Machine-learning estimates, not calculations

- Pm-3m LaAlO3(110) grown on Fm-3m RbI(100): surrogate r2SCAN+rVV10 work of separation 0.33 J/m^2
- P-3m1 Ta2C(01-11) grown on Fm-3m NbC(100): surrogate r2SCAN+rVV10 work of separation 3.22 J/m^2
- Pm-3m PrB6(111) on Fd-3m MgAl2O4(111): surrogate r2SCAN+rVV10 (remark: this method failed a lab check: work of separation) work of separation 2.07 J/m^2
- Fd-3m ZrW2(111) on P63/mmc WS2(0001): surrogate r2SCAN+rVV10 (remark: this method failed a lab check: work of separation) work of separation 2 J/m^2
- Fd-3m C(111) grown on I4/mmm Sr4P2O(101): surrogate r2SCAN+rVV10 work of separation 0.64 J/m^2
- Pm-3m YZn(110) grown on Fm-3m MnSe(100): surrogate r2SCAN+rVV10 (remark: this method failed a lab check: work of separation) work of separation 1.62 J/m^2
- P6/mmm YSi2(10-10) on Pnma AlO2H(100): surrogate r2SCAN+rVV10 (remark: this method failed a lab check: work of separation) work of separation 0.31 J/m^2
- Pnma GeSe(100) grown on P2_1/c Pb2O3(10-2): surrogate r2SCAN+rVV10 work of separation 0.77 J/m^2
- Pnnm FeAs2(001) grown on P6_3/mmc MoTe2(0001): surrogate r2SCAN+rVV10 work of separation 0.81 J/m^2
- R32 Ni3Se2(01-12) grown on F-43m ZrCoBi(110): surrogate r2SCAN+rVV10 (remark: this method failed a lab check: work of separation) work of separation 2.14 J/m^2
- P-6m2 NbN(10-10) grown on I4/mmm NbPd3(101): surrogate r2SCAN+rVV10 work of separation 3.54 J/m^2
- P-3m1 CaCd2Sb2(0001) grown on F-43m AgI(111)A: surrogate r2SCAN+rVV10 work of separation 0.6 J/m^2
- I4/mmm Pa(110) grown on I4_1/a CaZnF4(101): surrogate r2SCAN+rVV10 (remark: this method failed a lab check: work of separation) work of separation 2.68 J/m^2
- Pm-3n Nb3Pt(100) on P63/m Nb3Te4(10-10): surrogate r2SCAN+rVV10 work of separation 2.33 J/m^2
- Fm-3m Rb2Se(110) grown on I-42m Cu2CdSnS4(001): surrogate r2SCAN+rVV10 work of separation 0.72 J/m^2
- Pm-3m TiRu(111) grown on P6_3/mmc Nb2AlC(0001): surrogate r2SCAN+rVV10 work of separation 4.91 J/m^2